Surrogate-model predictions

Within surrogate r²SCAN+rVV10, cubic copper(I) iodide (110) with a titanium monoxide (20-1) overlayer (remark: this method failed a lab check: work of separation) is found to have a work of separation of 1.26 J/m².
Within surrogate r²SCAN+rVV10, gallium arsenide (110) with an Y2BiO2 (103) overlayer (remark: this method failed a lab check: work of separation) is found to have a work of separation of 0.75 J/m².
Within surrogate r²SCAN+rVV10, Pnma SrZrO3(001) on R-3m NaLuS2(10-14) is found to have a work of separation of 0.84 J/m².
a titanium aluminide (101)/tantalum pentoxide (111) stack was studied in surrogate r²SCAN+rVV10 (remark: this method failed a lab check: a work of adhesion's change between two substrates), where its work of separation equals 1.82 J/m².
lead iodide (0001) [4H polytype] with a Gd2BiO2 (101) overlayer was studied in surrogate r²SCAN+rVV10 (remark: this method failed a lab check: work of separation), where its work of separation equals 0.31 J/m².
Within surrogate r²SCAN+rVV10, antimony telluride (0001) with an indium monotelluride (100) overlayer (remark: this method failed a lab check: work of separation) is found to have a work of separation of 0.31 J/m².
P63/mcm Ti5Si3(0001) on Pm-3m SmRh(111) was studied in surrogate r²SCAN+rVV10, where its work of separation equals 3.73 J/m².
Within surrogate r²SCAN+rVV10, I-42d CuInSe2(101) on F-43m ScNiBi(110) is found to have a work of separation of 1.39 J/m².